Wherever a method is named below, the value is a machine-learned estimate of what it would give, not a calculation or measurement. Some random noise has been added.

The neutral-state binding energy that ML-predicted HSE06 assigns to Br at a site normally held by Si in the first coordination shell of one B atom in place of a host Si atom in SiGe, ordered as zinc blende (the real alloy is random) is 1.7 eV.
Here the total binding energy (fully separated minus clustered, neutral charge states throughout) for the vacancy-dopant cluster P3BiV in Si is given by ML-predicted HSE06 as 7.2 eV.
Question: For a complex of one vacancy and three C on adjoining lattice sites in germanium with an extra Zr atom between lattice sites attached (remark: all defects neutral), what is the binding energy of the added interstitial in ML-predicted HSE06? Answer: 6.1 eV.
ML-predicted HSE06 | the nearest-neighbour pair of the Zr interstitial and Ag at an interstitial site in SiGe, ordered as zinc blende (the real alloy is random) | neutral-pair binding energy (positive when the pair is more stable than its separate neutral parts) | 1.3 eV
For a system consisting of a vacancy with three Si on neighbouring lattice sites in Ge after capturing an extra Ag atom between lattice sites, the ML-predicted HSE06 trapping energy (energy released when the neutral cluster binds one more neutral interstitial) is 3.79 eV.
We report the ML-predicted HSE06 pair binding strength (energy by which the neutral pair lies below its separate neutral constituents) for the nearest-neighbour configuration of one As atom in place of a host Ge atom and an extra Cu atom between lattice sites in Ge (Fd-3m) as 0.4 eV.
Density functional theory with ML-predicted HSE06 puts the stepwise interstitial binding energy for the complex formed when an extra Cu atom between lattice sites joins a dopant-vacancy complex of composition As4V in Ge (Fd-3m) (remark: all defects neutral) at 2.8 eV.
ML-predicted HSE06 puts the defect binding energy (pair and separate parts all uncharged, positive means bound) for SiGe, ordered as zinc blende (the real alloy is random) containing vanadium at an interstitial site and Ru substituting for Ge as nearest neighbours at about 2.1 eV.
For the trapping energy (energy released when the neutral cluster binds one more neutral interstitial) for a monovacancy with one C substituted in its first shell in silicon after capturing the Nb_i defect, the ML-predicted HSE06 value is 4.3 eV.
In this work, the defect-defect binding energy for substitutional Zn on the Ge site and a single vacancy on neighbouring sites in germanium (remark: all defects neutral) at the ML-predicted HSE06 level is about 1.29 eV.
The table lists the ML-predicted HSE06 pairing energy (isolated neutral defects minus neutral pair, positive if bound) for one O atom in an interstitial position directly beside Fe at an interstitial site in SiGe (F-43m) as about 0.6 eV.
